Ti3BCN [P-3m1] / ML-r2SCAN meta-GGA / interband ε2 (5 eV) 9.3
Ta₂PtPd₃ [R-3m] / ML-r2SCAN meta-GGA / interband ε2 (5 eV) 10.1
LaRhPtSi [P4/nmm] / ML-r2SCAN meta-GGA / interband ε2 (5 eV) 8.49
La2RuRhAu2 [P4/nmm] / ML-r2SCAN meta-GGA / interband ε2 (5 eV) 8.16
La3AsTe2 [Immm] / ML-r2SCAN+rVV10 / interband ε2 (5 eV) 9.2
U₃Si₆Ir₂Pd₄ [I4mm] / ML-r2SCAN meta-GGA / interband ε2 (5 eV) 9.2
ScWCuGe [F-43m] / ML-r2SCAN meta-GGA / interband ε2 (5 eV) 11.2
Ba₂CuSe₃ [R3m] / ML-r2SCAN meta-GGA / interband ε2 (5 eV) 5.77
MgAgPd [P-62m] / ML-r2SCAN meta-GGA / interband ε2 (5 eV) 3.67
TiCd₃ [Cmcm] / ML-r2SCAN meta-GGA / interband ε2 (5 eV) 7.77
La₂Cu₃Al₅ [Ibam] / ML-r2SCAN meta-GGA / interband ε2 (5 eV) 8.6
Ba₂Zn₃Ga₄Al [P-4m2] / ML-r2SCAN meta-GGA / interband ε2 (5 eV) 5.48
Hf₂AgIn₃ [P4/mmm] / ML-r2SCAN meta-GGA / interband ε2 (5 eV) 9.4
MgRhTl [Cmcm] / ML-r2SCAN meta-GGA / interband ε2 (5 eV) 6.85
Ca₃Au₄Ge₂ [C2/m] / ML-r2SCAN meta-GGA / interband ε2 (5 eV) 6.40
Th₄Ga₃Ni₇Ge₈ [P3m1] / ML-r2SCAN meta-GGA / interband ε2 (5 eV) 11.5
Zr₂RhZn [P4/mmm] / ML-r2SCAN meta-GGA / interband ε2 (5 eV) 10.7
La₂Na₂BiSb [P-6m2] / ML-r2SCAN+rVV10 / interband ε2 (5 eV) 7.66
Dy₃Zr₂S₇ [I-43d] / ML-r2SCAN meta-GGA / interband ε2 (5 eV) 8.6
Mn₈Al₃Fe₉SbRh₃ [P4/mmm] / ML-r2SCAN meta-GGA / interband ε2 (5 eV) 7.90
YSc₃As₄ [Cmmm] / ML-r2SCAN meta-GGA / interband ε2 (5 eV) 8.9
Zr6AgPbSeO [P3m1] / ML-r2SCAN meta-GGA / interband ε2 (5 eV) 8.27
Ti7MoN8 [P-43m] / ML-r2SCAN meta-GGA / interband ε2 (5 eV) 7.00
Sc₈Si₃OS₃ [R-3m] / ML-r2SCAN meta-GGA / interband ε2 (5 eV) 6.62